Predictions of a model fitted to DFT for real and hypothetical materials:

| Formula | Theory | Remark | Electron barrier [eV] |
|---|---|---|---|
| 4H-SiC/amorphous In<sub>0.6</sub>Mg<sub>0.4</sub>O<sub>1.3</sub> interface | ML-r2SCAN with hybrid band edges | a learned potential made the glass; this method failed a lab check | -1.85 |
| TiAl(101)–scheelite-structured HfGeO<sub>4</sub>(001) interface | ML-r2SCAN+rVV10 with HSE06 band edges | - | 1.68 |